# Values estimated by a neural network for real and hypothetical materials (not first-principles results)

## tetragonal ZrH2(112)/cubic AlSb(110)
ML-r2SCAN+rVV10 with HSE06 band edges results
remark: this method failed a lab check
E_c − E_F at the interface: 0.92 eV

## orthorhombic PtGe(011)/cubic ScNiBi(110)
ML-r2SCAN+rVV10 with HSE06 band edges results
remark: this method failed a lab check
E_c − E_F at the interface: 0.25 eV

## interface of Sn0.09375Si0.90625 with In0.125Al0.75Ga0.125P (substrate: GaAs(110))
ML-HSE06 with spin–orbit coupling results
remark: this method failed a lab check
conduction band offset (second layer relative to the first layer): 0.25 eV

## amorphous silicon-antimony-tellurium (14 at.% Si, 21 at.% Sb and 65 at.% Te)
ML-r2SCAN+D3 results
remark: a learned potential made the glass
formation energy: 0.01 eV atom⁻¹

## tetragonal RbNdTa2O7 (No. 123), (101) face, from the bulk band edges
ML-r2SCAN results
remark: 4f levels left out
ionization potential: 5.99 eV

## monoclinic RbLiO2 (No. 14)
ML-r2SCAN results
estimated band gap E_g: 3.20 eV

## a-Si28.7Ta7.2O41.7N22.4
ML-r2SCAN results
remark: a learned potential made the glass
estimated energy gap including band tails: 2.37 eV

## corundum-type Cr2O3, (01-12) face, from the bulk band edges
ML-r2SCAN+U results
ionization potential: 5.83 eV